Surrogate-model predictions for known or invented materials.

SrNi5Ga2 intermetallic (Immm) / ML-r2SCAN / ρλ along the worst axis: 20.6 ×10⁻¹⁶ Ω m²
Sc5NS4 (Immm) / ML-r²SCAN+rVV10 / ρλ along the worst axis: 17.0 ×10⁻¹⁶ Ω m²
HfTi2V (P4/mmm) / ML-r2SCAN / ρλ along the worst axis: 15.9 ×10⁻¹⁶ Ω m²
La4Pt3Pd (Pmm2) / ML-r2SCAN / ρλ along the worst axis: 18.2 ×10⁻¹⁶ Ω m²
Hf16InNi3AgPt3 (Pm) / ML-r2SCAN / ρλ along the worst axis: 48.4 ×10⁻¹⁶ Ω m²
CaScGa3 (Cmcm) / ML-r2SCAN / ρλ along the worst axis: 51 ×10⁻¹⁶ Ω m²
Ba2Zn6Au3 intermetallic (P-42m) / ML-r2SCAN / ρλ along the worst axis: 26.7 ×10⁻¹⁶ Ω m²
tantalum nickel molybdenum arsenide (Ta5Ni4Mo9As4) (P3) / ML-r2SCAN / ρλ along the worst axis: 37.4 ×10⁻¹⁶ Ω m²
Zr4InGaFe2Ir2 (C2) / ML-r2SCAN / ρλ along the worst axis: 40.4 ×10⁻¹⁶ Ω m²
TiVCo intermetallic (Imma) / ML-r2SCAN / ρλ along the worst axis: 14.6 ×10⁻¹⁶ Ω m²
thulium scandium gallium germanide (Tm3Sc15Ga2Ge14) (P2_12_12) / ML-r2SCAN / ρλ along the worst axis: 66 ×10⁻¹⁶ Ω m²
La3Zn2Ga (P4/mmm) / ML-r2SCAN / ρλ along the worst axis: 19.1 ×10⁻¹⁶ Ω m²
Ca3Rh4Al12 intermetallic (P6_3/mmc) / ML-r2SCAN / ρλ along the worst axis: 55 ×10⁻¹⁶ Ω m²
Y3AlGa2 intermetallic (P-3m1) / ML-r2SCAN / ρλ along the worst axis: 25.5 ×10⁻¹⁶ Ω m²
ruthenium niobium germanide (Ru2NbGe) (P4/mmm) / ML-r2SCAN / ρλ along the worst axis: 22.2 ×10⁻¹⁶ Ω m²
Hf4PSiC2 (P-6m2) / ML-r2SCAN / ρλ along the worst axis: 43.2 ×10⁻¹⁶ Ω m²
TiAu2Ga (Pmmn) / ML-r2SCAN / ρλ along the worst axis: 23.3 ×10⁻¹⁶ Ω m²
Sr4Ag intermetallic (P2/m) / ML-r²SCAN+rVV10 / ρλ along the worst axis: 37.7 ×10⁻¹⁶ Ω m²
Dy2Co12As7 (P-6) / ML-r2SCAN / ρλ along the worst axis: 72 ×10⁻¹⁶ Ω m²
strontium gallium cobalt germanide (SrGaCoGe2) (I-4m2) / ML-r2SCAN / ρλ along the worst axis: 54 ×10⁻¹⁶ Ω m²
strontium nickel germanide (SrNi2Ge2) (P-3m1) / ML-r2SCAN / ρλ along the worst axis: 27.4 ×10⁻¹⁶ Ω m²
BaSr2Mg intermetallic (I4/mmm) / ML-r2SCAN / ρλ along the worst axis: 40.8 ×10⁻¹⁶ Ω m²
FePdAgPt (P4mm) / ML-r2SCAN / ρλ along the worst axis: 14.5 ×10⁻¹⁶ Ω m²
barium strontium ruthenium silicide (BaSrRu2Si2) (P4mm) / ML-r2SCAN / ρλ along the worst axis: 68 ×10⁻¹⁶ Ω m²
Co2AgGe4Rh (Pmm2) / ML-r2SCAN / ρλ along the worst axis: 57 ×10⁻¹⁶ Ω m²
Ti2Ir2Sn intermetallic (P4/mbm) / ML-r2SCAN / ρλ along the worst axis: 51 ×10⁻¹⁶ Ω m²
La4SbPSe2 (P2/m) / ML-r²SCAN+rVV10 / ρλ along the worst axis: 26.3 ×10⁻¹⁶ Ω m²
Mg5Ag6Ga intermetallic (Immm) / ML-r2SCAN / ρλ along the worst axis: 13.6 ×10⁻¹⁶ Ω m²
CaPd3Zn2 intermetallic (P6/mmm) / ML-r2SCAN / ρλ along the worst axis: 26.4 ×10⁻¹⁶ Ω m²
YCo2B2Ag (I4/mmm) / ML-r2SCAN / ρλ along the worst axis: 26.7 ×10⁻¹⁶ Ω m²
Hf2ZrAuSe (P4/mmm) / ML-r2SCAN / ρλ along the worst axis: 26.4 ×10⁻¹⁶ Ω m²
Ti3Pt2AuAl3 (P-62m) / ML-r2SCAN / ρλ along the worst axis: 59 ×10⁻¹⁶ Ω m²